Surrogate-model predictions

surrogate hybrid DFT (HSE06) run on Ga1 N1, tantalum incorporated on the gallium sublattice neighboring zirconium incorporated on the gallium sublattice finished: E_bind (positive means attraction) for Ta_Ga[+] + Zr_Ga[+] -> (Ta_Ga-Zr_Ga)[2+] = -0.21 eV
estimated hybrid DFT (HSE06) run on In1 P1, scandium incorporated on the indium sublattice neighboring scandium incorporated on the indium sublattice finished: E_bind (positive means attraction) for Sc_In[0] + Sc_In[0] -> (Sc_In-Sc_In)[0] = -0.02 eV
surrogate hybrid DFT (HSE06) run on bixbyite In2O3 in Ia-3, Ca on In's site next to Ca on In's site finished: E_bind (positive means attraction) for neutral defects = 0.9 eV
estimated hybrid DFT (HSE06) run on theta-Al2O3 in C2/m, rhenium incorporated on the aluminum sublattice neighboring the carbon interstitial (remark: shallow levels aren't counted) finished: triple donor level (3+/2+) above Ev = 1 eV
ML-estimated hybrid DFT (HSE06) run on hexagonal GeO2, beryllium incorporated on the germanium sublattice neighboring indium incorporated on the germanium sublattice finished: E_bind (positive means attraction) for Be_Ge[0] + In_Ge[-] -> (Be_Ge-In_Ge)[-] = 0.84 eV
ML-estimated hybrid DFT (HSE06) run on Ga1 In1 O4 Zn1 in P2/m, lithium incorporated on the indium sublattice neighboring the potassium interstitial, atomically ordered alloy (remark: shallow levels aren't counted) finished: acceptor level (0/-) above Ev = 0.69 eV
estimated hybrid DFT (HSE06) run on 3C-SiC in F-43m, Cl on C's site next to S on C's site finished: E_bind (positive means attraction) for p-type limit, EF = Ev = -2.46 eV
surrogate hybrid DFT (HSE06) run on MgO in Fm-3m, Ag on Mg's site next to F on O's site finished: E_bind (positive means attraction) for Ag_Mg[-] + F_O[+] -> (Ag_Mg-F_O)[0] = 0.83 eV
ML-estimated hybrid DFT (HSE06) run on Al1 N1, potassium incorporated on the aluminum sublattice neighboring the chromium interstitial (remark: shallow levels aren't counted) finished: double donor level (2+/+) above Ev = 1 eV
ML-hybrid DFT (HSE06) run on β-Ga2O3, beryllium incorporated on the gallium sublattice neighboring molybdenum incorporated on the gallium sublattice finished: E_bind (positive means attraction) for Be_Ga[-] + Mo_Ga[+] -> (Be_Ga-Mo_Ga)[0] = 0.55 eV
ML-estimated hybrid DFT (HSE06) run on O1 Zn1, fluorine incorporated on the oxygen sublattice neighboring iodine incorporated on the oxygen sublattice finished: E_bind (positive means attraction) for neutral defects = -0.28 eV
ML-predicted hybrid DFT (HSE06) run on rutile SnO2 in P42/mnm, C on Sn's site next to Zn on Sn's site (remark: shallow levels aren't counted) finished: acceptor level (0/-) above Ev = 1.23 eV